P and Ti on each other's sites in HfTi4P3Rh8 (space group Fdd2) (charge: 0) was studied in ML-DFT-r2SCAN, where its E_f (close antisite pair) equals 1.99 eV.
Within ML-r2SCAN+rVV10, Se and Sc on each other's sites in Er4Sc4SeS8O3 (space group Cm) (charge: 0) is found to have an E_f (close antisite pair) of 6.22 eV.